ML estimates for possibly hypothetical materials (not first-principles results).

[ML-r²SCAN+rVV10] cubic ZrRu(100) grown on cubic ErAuSn(100) (remark: this method failed a lab check): work of separation = 3.13 J/m2
[ML-r²SCAN+rVV10] Fm-3m Au(111) on R3c BaB2O4(11-20) (remark: this method failed a lab check): work of separation = 0.60 J/m2